Surrogate-model predictions

diamond cubic Si in Fd-3m, Sb_Si-Li_i pair; ML-estimated HSE06 (remark: shallow levels aren't counted); +2/0 thermodynamic level (from VBM) 0.99 eV
zinc-blende CdTe, one Sc atom in place of a host Cd atom adjacent to substitutional Ag on the Cd site; ML-estimated HSE06; binding energy (positive if they attract) (Fermi level at the valence band's top) 0.14 eV
4H-SiC, complex of chlorine in place of one silicon atom and an extra, interstitial lithium atom; ML-predicted HSE06 (remark: shallow levels aren't counted); transition level above valence band (+2/+1) 1.51 eV
SnO, Ge_i in charge state 0, tetragonal; estimated r2SCAN; diffusion barrier 0.85 eV
wurtzite AlN, V_Al defect adjacent to substitutional K on the Al site; ML-HSE06; complex binding energy with E_F at the conduction band's bottom -1.29 eV
α-quartz SiO2, complex of carbon in place of one oxygen atom and an O_i interstitial; ML-estimated HSE06; stabilization energy of the pair in C_O(0) + O_i(0) → C_O–O_i(0) 4.55 eV
zinc-blende InP, Ti_i, q = 0; ML-estimated HSE06; migration barrier 1.18 eV
anatase TiO2, nearest-neighbour pair of the Ta_Ti substitutional defect and the Al_Ti substitutional defect; surrogate HSE06 (remark: shallow levels aren't counted); energy of the +1/0 transition above the valence band top 0.69 eV
HfZrO4 in Pc, tungsten at a hafnium site next to a chromium interstitial, an ordered alloy; ML-HSE06 (remark: shallow levels aren't counted); thermodynamic charge transition level (+4/+3) from the valence band 2.58 eV
SnO2, interstitial Ti atoms in charge state +2, rutile; ML-estimated r2SCAN; energy barrier for diffusion (excluding formation) 1.08 eV
monoclinic HfO2, 1NN complex of a single Be atom replacing Hf with a vacancy left by a missing Hf atom; surrogate HSE06 (remark: shallow levels aren't counted); ε(-2/-4) referenced to the valence band edge 2.29 eV
diamond, As at a C site beside Ag in place of one C atom; surrogate HSE06 (remark: shallow levels aren't counted); transition level above valence band (0/-1) 2.81 eV
h-BN in P63/mmc, Be_B-Fe_i complex; surrogate HSE06; energy gain upon Be_B(-1) + Fe_i(+1) → Be_B–Fe_i(0) 1.77 eV
WSe2 in P63/mmc, migration of interstitial Pd, bulk 2H, charge +2; ML-r2SCAN; energy barrier for diffusion (excluding formation) 1.13 eV
zincblende gallium monoarsenide, magnesium substitutional on gallium next to an interstitial vanadium atom; estimated HSE; binding energy ((Mg_{Ga}–vanadiumᵢ)⁺ from Mg_{Ga}⁻ + vanadiumᵢ²⁺, positive if bound) 0.83 eV
monoclinic ZrO2, indium substituting for zirconium next to vanadium in an interstitial position; ML-HSE06 (remark: shallow levels aren't counted); trap level E_t − E_v (3−/2−) 5.16 eV